Estimates, from a fitted model

Columns: ML-estimated melting point [kelvin]; ML-estimated shear modulus μ [GPa]; ML-estimated volume per atom [Å³]
Hf4VPt3 = 2163 68 18.0
SeS2 = 401 7.3 26
AlHF2 = 952 56 10.1
SmMgCu = 990 19 22
Ba3As = 1077 7.5 47
K9Rb6La3Nd2I30 = 805 5.2 47
Na2InGaSe4 = 1040 14 25
Sm4GeTe6S2 = 1446 24 29